ML estimates for real and hypothetical materials:

Calculations on Ag and Rb on each other's sites in Rb2V2Ag4Se3S2O3 (P1) (charge: 0) with ML-r2SCAN yield a site-exchange energy for two neighboring atoms of 1.32 eV.

With ML-r²SCAN+rVV10, we obtain for the Te–Ir antisite pair in IrTe5 (No. 63) (charge: 0) a site-exchange energy for two neighboring atoms of 1.90 eV.

With ML-r2SCAN, we obtain for Ni and Be on each other's sites in Y5BeInNi6 (P4mm) (charge: 0) a site-exchange energy for two neighboring atoms of 0.31 eV.

Calculations on the Al–Ag antisite pair in AgNi2AlO6 (No. 12) (charge: 0) with ML-r2SCAN yield a site-exchange energy for two neighboring atoms of 2.84 eV.

With ML-r2SCAN, we obtain for the Pd–Ni antisite pair in Nb2NiPd (No. 123) (charge: 0) a site-exchange energy for two neighboring atoms of -0.02 eV.

Calculations on the Ni–V antisite pair in Mn2Ni9V (No. 123) (charge: 0) with ML-r2SCAN yield a site-exchange energy for two neighboring atoms of 0.17 eV.

Calculations on Ca and Hg on each other's sites in CaHg2O3 (P63/mcm) (charge: 0) with ML-r2SCAN yield a site-exchange energy for two neighboring atoms of 1.31 eV.

Calculations on the C–Zn antisite pair in C2Zn11 (No. 217) (charge: 0) with ML-r2SCAN yield a site-exchange energy for two neighboring atoms of 3.25 eV.

With ML-r²SCAN+rVV10, we obtain for the S–P antisite pair in ordered Li5Te0.75S0.25P (No. 1) (charge: 0) a site-exchange energy for two neighboring atoms of 0.32 eV.

Calculations on the Al–Fe antisite pair in YFe2Al2 (No. 139) (charge: 0) with ML-r2SCAN yield a site-exchange energy for two neighboring atoms of 0.52 eV.

With ML-r²SCAN+rVV10, we obtain for the Bi–Ba antisite pair in ordered Ba1.5Ca0.5InBi3O8 (No. 146) (charge: 0) a site-exchange energy for two neighboring atoms of 0.68 eV.

With ML-r2SCAN, we obtain for Si and Hf on each other's sites in Ho2LaHf4Si4 (Immm) (charge: 0) a site-exchange energy for two neighboring atoms of 3.21 eV.